| formula | space group | case | functional | remark | result |
|---|---|---|---|---|---|
| GeNb2O6 | C2/c | - | ML-DFT-HSE06 | - | formation energy -2.39 eV/atom |
| HfO2/crystalline Nb3WC4 interface, with 2 O/nm² at the interface | - | - | ML-DFT-r2SCAN | a learned potential made the glass | unrelaxed work of separation 3.19 J/m² |
| BaCuPt2Cl3O13 | P21 | platinum self-interstitial (Pt_i) | ML-r2SCAN with HSE06 band edges | further charges may be stable | transition level above valence band (+1/0) 1.67 eV |
| orthorhombic Ag2GeO3(011)/cubic CdS(110) interface | - | - | ML-r2SCAN+rVV10 with HSE06 band edges | - | valence offset (film less substrate) 0.22 eV |
| amorphous N68B32 oxide | - | - | ML-r2SCAN+rVV10 | a learned potential made the glass | Young's modulus 38.3 GPa |
| Mg2NbBSe6 | Pnma | at 300 K | ML-r2SCAN+U | - | isotopically pure lattice thermal conductivity 2.49 W/(m K) |
| FeSb2O6 | C2/m | - | ML-r2SCAN+U | without LO-TO splitting | highest zone-center phonon 702 cm-1 |
| LaLuTe3 | P21 | - | ML-r2SCAN+rVV10 | - | electron effective mass 0.52 m_e |
| non-crystalline TiO2–In2O3–SnO2–ZnO (46.4 mol% TiO2, 19 mol% In2O3, 23.8 mol% SnO2, 10.7 mol% ZnO) | - | - | ML-r2SCAN+rVV10 | a learned potential made the glass | Young's modulus 115 GPa |
| CaCdSi2Sb4 | P41212 | - | ML-DFT-r2SCAN | - | shear modulus 17.1 GPa |
| Ga2SbAs | P-4m2 | nitrogen substitutional on antimony (NSb) | ML-DFT-HSE06 | further charges may be stable | transition level above valence band (0/-1) 0.76 eV |
| Ca3Ag2Hg2P4 | P3 | - | ML-r2SCAN+rVV10 | - | bulk modulus 65 GPa |
| In0.625Ga0.375Sb/In0.0625Al0.9375Sb interface, (001) orientation, at the in-plane lattice constant of In0.25Al0.75Sb | - | - | ML-HSE06+SOC | this method failed a lab check | hole barrier from the first layer into the second 0.47 eV |
| Im-3m Ta(110) on F-43m AlP(110) | - | - | ML-r2SCAN+rVV10 | this method failed a lab check | work of separation 2.96 J/m² |
| Sr3CdO4 | Cmmm | - | ML-r2SCAN0 | - | estimated band gap 4.90 eV |
| CrPd4Au3 | Immm | - | ML-DFT-r2SCAN | - | shear modulus 47.0 GPa |
| cubic HoTe(100)/rhombohedral NaHoS2(10-14) junction | - | - | ML-r2SCAN+rVV10 | this method failed a lab check | work of separation 0.58 J/m² |
| SrCeCuTe2S | Cmcm | - | ML-DFT-r2SCAN | - | electron effective mass 0.63 m_e |
| In0.8125Ga0.1875As/In0.75Al0.25P interface, (001) orientation, at the in-plane lattice constant of GaSb | - | - | ML-HSE06+SOC | this method failed a lab check | electron barrier from the first layer into the second 0.75 eV |
| Fr2ZrSi3O9 | P63/m | zirconium-on-silicon antisite defect (ZrSi), in the growth that favours it most | ML-r2SCAN with HSE06 band edges | further charges may be stable | formation energy with Fermi level in mid gap 1.88 eV |
| non-crystalline Ba15Ge49Se36 (at.%) | - | - | ML-r2SCAN with HSE06's shift | a learned potential made the glass; this method failed a lab check | estimated Tauc gap 0.95 eV |
| amorphous Si66Al34 oxynitride with 23% N | - | - | ML-r2SCAN+rVV10 | a learned potential made the glass | density 2.70 g/cm³ |
| Zn0.375Cd0.625S0.0625Se0.9375/ZnS0.0625Se0.9375 interface, (001) orientation, at the in-plane lattice constant of GaSb | - | - | ML-HSE06+SOC | this method failed a lab check | hole barrier from the first layer into the second -0.22 eV |
| NaGe2Cl5 | Imm2 | (001) surface | ML-r2SCAN+rVV10 | - | surface energy 0.15 J/m2 |
| Cu3SbTe3(01-12) surface | R-3 | from the bulk band edges | ML-DFT-r2SCAN | - | ionization potential 4.70 eV |
| Al3PdN3O13(001) surface | Cmce | from the bulk band edges | ML-DFT-HSE06 | - | ionization potential 8.61 eV |
| Ba0.5Pb0.5ZrO3/LaScO3 interface, (001) orientation, at the in-plane lattice constant of BiInO3 | - | - | an ML model of a dielectric-dependent hybrid+SOC | this method failed a lab check | hole barrier from the first layer into the second 0.49 eV |
| Ni7Pb7S11(10-10) surface | P-6m2 | - | ML-RPBE | - | adsorption energy of N by RPBE 1.37 eV |
| Hg0.125Zn0.375Mg0.5S0.4375Se0.5625/ZnS0.5625Te0.4375 interface, (001) orientation, at the in-plane lattice constant of GaAs | - | - | ML-HSE06+SOC | this method failed a lab check | electron barrier from the first layer into the second 0.51 eV |
| Ca2GaNbO6(010) surface | Pc | - | ML-DFT-r2SCAN | - | surface energy 1.29 J/m2 |
| amorphous Al25Sb6Se53Hf16 | - | - | ML-r2SCAN+rVV10 | a learned potential made the glass | Young's modulus 48.8 GPa |
| Ba3Sn2SbO9 | P-3m1 | - | ML-DFT-HSE06 | - | estimated band gap 0.00 eV |